Machine-learning estimates, not calculations

[ML-estimated r²SCAN+rVV10] C222₁ Y₃TaO₇(100)/Cmcm Ta₃N₅(001): interface separation energy = 2.25 J/m2
[ML-estimated r²SCAN+rVV10] Al₃Sc(111)–B-terminated ScB₂(0001) (aluminium diboride type) interface (remark: this method has passed no lab check, and failed one on pairs that react): work of interfacial separation per unit area = 4.13 J/m2
[ML-estimated r²SCAN+rVV10] P4₂/mnm MnO₂(100)/Pm3̄m RbCaF₃(100): interface separation energy = 0.81 J/m2
[ML-estimated r²SCAN+rVV10] Pm3̄m ScAl₃(111)/Fm3̄m NaBr(100) (remark: this method failed a lab check: work of separation): interface separation energy = 0.32 J/m2
[ML-estimated r²SCAN+rVV10] Pm3̄m LaMg(111)/Pm3̄m BaMoO₃(100): interface separation energy = 2.98 J/m2
[ML-estimated r²SCAN+rVV10] P42/mnm RuO2(100) on Fd-3m LaNi2(111): interface separation energy = 3.65 J/m2
[ML-estimated r²SCAN+rVV10] Fd3̄m MgCu₂(110)/F4̄3m ZnTe(110) (remark: this method failed a lab check: work of separation): interface separation energy = 1.4 J/m2
[ML-estimated r²SCAN+rVV10] Fd-3m C(110) on I-42d CuGaTe2(110): interface separation energy = 2.05 J/m2
[ML-estimated r²SCAN+rVV10] P6₃/mmc Mo₂GaC(101̄2)/P4₂/nmc HfO₂(101) (remark: this method failed a lab check: work of separation): interface separation energy = 1.33 J/m2
[ML-estimated r²SCAN+rVV10] R3̄m PtCoO₂(0001)/P6/mmm YCo₅(0001): interface separation energy = 5.94 J/m2
[ML-estimated r²SCAN+rVV10] Imm2 Cu₂SnTe₃(010)/P6̄2m Pd₂Si(101̄0): interface separation energy = 1.32 J/m2
[ML-estimated r²SCAN+rVV10] Pm3̄m MgAg(100)/Fm3̄m Li₂O(111) (remark: this method failed a lab check: work of separation): interface separation energy = 0.49 J/m2